These calculated values have been blurred a little, so none is exact

alpha-aluminum oxide, Ti-Ge pair (Ti(Al)–Ge(Al)) by approximate HSE06 (remark: some electrons of Ge_Al–Ti_Al(-3) may be the host's own) => (2-/3-) CTL above the VBM 7.37 eV
tetragonal rutile tin dioxide, H-N pair (H(i)–N(O)) by approximate HSE06 => binding energy of the complex (energy released on pairing) for Fermi level at the conduction band minimum 2.13 eV